Surrogate-model predictions

[surrogate r²SCAN+rVV10] orthorhombic ZrPtGe (001)/α-V3S (100) interface: W_sep = 3.38 J m-2
[surrogate r²SCAN+rVV10] fcc Au (100)/cubic TiPtSn (110) interface (remark: this method failed a lab check: work of separation): W_sep = 2.75 J m-2
[surrogate r²SCAN+rVV10] hexagonal WN (0001)/L12 NbIr3 (100) interface: W_sep = 6.48 J m-2
[surrogate r²SCAN+rVV10] Ir(111) on Mo2N(001) (anti-anatase structure) (remark: this method has passed no lab check, and failed one on pairs that react): W_sep = 4.17 J m-2
[surrogate r²SCAN+rVV10] cubic MgAu (110)/fcc Pt (110) interface: W_sep = 3.41 J m-2
[surrogate r²SCAN+rVV10] Pm-3m SrHg(110) on F-43m GaAs(110) (remark: this method failed a lab check: work of separation): W_sep = 1.45 J m-2
[surrogate r²SCAN+rVV10] trigonal CaMg2Bi2 (0001)/orthorhombic SiS2 (010) interface: W_sep = 0.26 J m-2
[surrogate r²SCAN+rVV10] tetragonal BiOBr (001)/trigonal CaZn2P2 (10-11) interface: W_sep = 0.39 J m-2
[surrogate r²SCAN+rVV10] tetragonal Pd4S (001)/cubic LaTe (100) interface: W_sep = 2.63 J m-2
[surrogate r²SCAN+rVV10] cubic ErSb (100)/hexagonal LaSeF (0001) interface (remark: this method failed a lab check: work of separation): W_sep = 0.94 J m-2
[surrogate r²SCAN+rVV10] P63/mcm Nb5N6(10-10) on Pm-3m Fe4N(100): W_sep = 4.09 J m-2
[surrogate r²SCAN+rVV10] fcc Co (111)/hexagonal Ru2B3 (10-10) interface: W_sep = 4.46 J m-2
[surrogate r²SCAN+rVV10] rhombohedral LaCuO3 (11-20)/cubic InAs (110) interface (remark: this method failed a lab check: work of separation): W_sep = 1.5 J m-2
[surrogate r²SCAN+rVV10] bcc Nb (110)/tetragonal Ta2B (001) interface: W_sep = 5.01 J m-2
[surrogate r²SCAN+rVV10] P42/nmc ZrO2(001) on R-3c InF3(10-14): W_sep = 1.87 J m-2
[surrogate r²SCAN+rVV10] rhombohedral KNdTe2 (0001)/rhombohedral RbSmO2 (10-14) interface: W_sep = 0.4 J m-2